Na₃Ti₇Si₂N₁₃(213) slab (I4/mmm)
functional: ML-r2SCAN
γ_surf: 1.39 J/m2